Compound & Space group & Functional & Result \\
\hline
Ga$_3$SbTe$_3$ & Cm & ML-r2SCAN+rVV10 & Poisson's ratio 0.239 \\
BeY$_2$S$_2$Se$_2$ & C2 & ML-r2SCAN+rVV10 & phonon free energy at 298 K -6 meV/atom \\